# ML estimates for materials that may not exist (not simulated directly)

When single-layer GeS supported on Ag(100) is calculated with ML-r2SCAN+rVV10, the unrelaxed work of separation W_sep is 0.82 J m-2. When monolayer SnO on ZrSiSe is calculated with ML-r2SCAN+rVV10, the unrelaxed work of separation W_sep is 0.34 J m-2. We ran ML-r2SCAN+rVV10 on single-layer BiOI supported on Re(101̄0) and found that its unrelaxed work of separation W_sep is 0.81 J m-2. When single-layer α-In₂Se₃ (tetrahedral In down) supported on As(011̄2) is calculated with ML-r2SCAN+rVV10, the unrelaxed work of separation W_sep is 0.28 J m-2. When single-layer MoSSe (Se side down) supported on ZrSiS is calculated with ML-r2SCAN+rVV10, the unrelaxed work of separation W_sep is 0.30 J m-2. When single-layer WSi₂N₄ supported on Nb₂CS₂ is calculated with ML-r2SCAN+rVV10, the unrelaxed work of separation W_sep is 0.34 J m-2. We ran ML-r2SCAN+rVV10 on single-layer phosphorene supported on Pt₃Sn(111) and found that its unrelaxed work of separation W_sep is 2.09 J m-2. We ran ML-r2SCAN+rVV10 on single-layer HfS₂ supported on As(0001) and found that its unrelaxed work of separation W_sep is 0.28 J m-2.